In0.125Al0.0625Ga0.8125Sb/Hg0.25Cd0.625Mg0.125Te heterojunction, strained to CdTe (001) by ML-HSE06 + SOC (remark: this method failed a lab check) => Ec(Hg0.25Cd0.625Mg0.125Te) - Ec(In0.125Al0.0625Ga0.8125Sb) 0.21 eV
Nb2 Ni1 Se7 (space group C2/m), Ni–Nb antisite pair, charge: 0 by ML-r2SCAN+rVV10 => antisite pair formation energy (nearby sites) 1.69 eV
HfN/BAs(001) by ML-r2SCAN with HSE06 band edges (remark: this method failed a lab check) => ΦBn 1.45 eV
In0.1875Al0.0625Ga0.75As/In0.1875Ga0.8125As0.25P0.75 heterojunction, strained to In0.25Ga0.75As (001) by ML-HSE06 + SOC (remark: this method failed a lab check) => Ev(In0.1875Al0.0625Ga0.75As) - Ev(In0.1875Ga0.8125As0.25P0.75) 0.14 eV